Calculated results with some random noise added

approximate r2SCAN gives the +3 state of Sb in interstitial configuration in wurtzite ZnO (remark: In r2SCAN a form with the displaced host atom further from the guest, or the host further rearranged, lies up to 0.3 eV below the lowest compact form) a kinetic barrier to long-range diffusion (within the (0 0 1) plane) of 0.42 eV.
approximate HSE06 predicts that the Sn_Hf-Ti_Hf pair in monoclinic HfO2 has a location of ε(0/-1) above the valence band edge of 3.75 eV.